Note: every value here is a machine-learned estimate of the named method's result; none was calculated or measured. Some random noise has been added.

We consider Al on a host lattice site sitting between the Tl (hcp) film and the Ge(110) surface (remark: an idealized interface), for which the ML-estimated r2SCAN segregation energy per atom (most stable interface position minus a position inside the semiconductor) is -0.39 eV.
ML-estimated r2SCAN | an interface between HfNi2Si2 and Si(111) containing Al substituting for Si (remark: an idealized interface) | dopant segregation energy (positive if the dopant prefers the semiconductor interior to every interface site) | -1.26 eV
For the dopant segregation energy (best interface site relative to the semiconductor interior, negative if the interface is preferred) for LaGe (relaxed from COD 7222537) on Si(001) with an interstitial Fe atom at the interface (remark: an idealized interface), the ML-estimated r2SCAN value is about -1.9 eV.
Turning to the Be-on-Ge substitution at the ScPd (relaxed from COD 1523179)/Ge(111) interface (remark: an idealized interface), the ML-estimated r2SCAN segregation energy (minimum dopant energy over interface sites minus its energy within the semiconductor) amounts to -1.4 eV.
In this work, the interfacial segregation energy (energy at the preferred interface site, taking the semiconductor interior as zero) for the Zr interstitial at the buried interface of IrO2 (rutile type)-covered Si(001) (remark: an idealized interface) at the ML-estimated r2SCAN level is -1.75 eV.
The table lists the ML-estimated r2SCAN dopant segregation energy (best interface site relative to the semiconductor interior, negative if the interface is preferred) for LaSi on Ge(001) with Mg at a site normally held by Ge at the interface (remark: an idealized interface) as -1.90 eV.
Estimated bulk-to-interface transfer energy (dopant energy at the best interface site minus that in the semiconductor) for interstitial Ag at the Ge(001) face beneath a layer of ScSi (CrB type) (remark: an idealized interface) (ML-estimated r2SCAN): about -2.2 eV.
Method: ML-estimated r2SCAN; property: interfacial dopant segregation energy; structure: the TaB2/Si(111) heterointerface hosting the Nb_i defect (remark: an idealized interface); value: -2.0 eV.
We report the ML-estimated r2SCAN dopant segregation energy (best interface site relative to the semiconductor interior, negative if the interface is preferred) for one Al atom in place of a host Si atom at the TaPt3/Si(110) interface (remark: an idealized interface) as -1.5 eV.
Density functional theory with ML-estimated r2SCAN puts the segregation energy per dopant atom for the Be_Si substitutional defect sitting between the W film and the Si(001) surface (remark: an idealized interface) at -2.02 eV.
